Learned estimates of DFT results for real and hypothetical materials

Within ML-DFT (r2SCAN), Mg2GeSnN4 (space group Pmn21) is found to have a max. energy harvesting FoM of 11.5 GPa. Within ML-DFT (r2SCAN), ZnAg2TeO4 (space group I-4) is found to have a max. energy harvesting FoM of 7.9 GPa. Hf3La4O12 (space group I-43d) was studied in ML-DFT (r2SCAN), where its max. energy harvesting FoM equals 0.5 GPa. Within ML-DFT (r2SCAN), LaMoN3 (space group R3c) is found to have a max. energy harvesting FoM of 51.4 GPa. Within ML-r²SCAN and HSE06, Cu2TaO7P (space group Cm) is found to have a max. energy harvesting FoM of 5.5 GPa. ZnCd2Se3 (space group Imm2) was studied in ML-r²SCAN+rVV10 and r²SCAN, where its max. energy harvesting FoM equals 0.5 GPa. Within ML-r²SCAN+rVV10 and r²SCAN, YAgTeO (space group P21) is found to have a max. energy harvesting FoM of 1.1 GPa. V4As3PO20 (space group P212121) was studied in ML-DFT (r2SCAN), where its max. energy harvesting FoM equals 0.8 GPa. BiSbS3 (space group R3c) was studied in ML-DFT (r2SCAN), where its max. energy harvesting FoM equals 7.0 GPa. Within ML-r²SCAN+rVV10 and r²SCAN, CdAg2SiSe4 (space group I-42m) is found to have a max. energy harvesting FoM of 1.2 GPa. strontium scandate (space group P21) was studied in ML-DFT (r2SCAN), where its max. energy harvesting FoM equals 2.7 GPa. gallium(III) sulfide (space group Cc) was studied in ML-DFT (r2SCAN), where its max. energy harvesting FoM equals 0.5 GPa. AlIn2As3 (space group I-4m2) was studied in ML-r²SCAN+rVV10 and r²SCAN, where its max. energy harvesting FoM equals 0.0 GPa. Within ML-DFT (r2SCAN), Bi3NaO4I2 (space group Amm2) is found to have a max. energy harvesting FoM of 4.9 GPa. Within ML-DFT (r2SCAN), MgSrSe2 (space group Pna21) is found to have a max. energy harvesting FoM of 3.9 GPa. YTaO4 (space group C2) was studied in ML-r²SCAN+U and HSE06, where its max. energy harvesting FoM equals 5.8 GPa. Within ML-DFT (r2SCAN), RhCa2O3F (space group I4mm) is found to have a max. energy harvesting FoM of 3.4 GPa. NbMnLaCdS6 (space group P1) was studied in ML-DFT (r2SCAN), where its max. energy harvesting FoM equals 2.1 GPa. Within ML-r²SCAN+U and HSE06, K3Zn2F7 (space group C2) is found to have a max. energy harvesting FoM of 0.4 GPa. Within ML-DFT (r2SCAN), Sm2Be2GeO7 (space group P-421m) is found to have a max. energy harvesting FoM of 0.7 GPa. AgY4BS8 (space group R3m) was studied in ML-r²SCAN+rVV10 and r²SCAN, where its max. energy harvesting FoM equals 1.3 GPa. Within ML-r²SCAN+rVV10 and r²SCAN, BeBa2As2 (space group Cmc21) is found to have a max. energy harvesting FoM of 1.6 GPa. Within ML-DFT (r2SCAN), Ga4Cd2TeSe7 (space group P212121) is found to have a max. energy harvesting FoM of 0.1 GPa. Within ML-DFT (r2SCAN), MoAg3S3F3 (space group R3) is found to have a max. energy harvesting FoM of 2.3 GPa. Al2HgS4 (space group C2) was studied in ML-r²SCAN+rVV10 and r²SCAN, where its max. energy harvesting FoM equals 2.1 GPa. Within ML-r²SCAN+rVV10 and r²SCAN, Ag2ErHoTe2Se2 (space group Cm) is found to have a max. energy harvesting FoM of 1.1 GPa. Within ML-DFT (r2SCAN), InYN2 (space group Pmn21) is found to have a max. energy harvesting FoM of 15.2 GPa. Within ML-DFT (r2SCAN), ZnCdMg2Se4 (space group I-42m) is found to have a max. energy harvesting FoM of 0.6 GPa. MgCdZn2S4 (space group I-42m) was studied in ML-DFT (r2SCAN), where its max. energy harvesting FoM equals 0.9 GPa. Within ML-DFT (r2SCAN), CdCu2SiS4 (space group I-42m) is found to have a max. energy harvesting FoM of 1.4 GPa. AlPb2CuSe4 (space group I-4) was studied in ML-DFT (r2SCAN), where its max. energy harvesting FoM equals 5.6 GPa. Within ML-DFT (r2SCAN), PtNa2I6 (space group P321) is found to have a max. energy harvesting FoM of 0.0 GPa.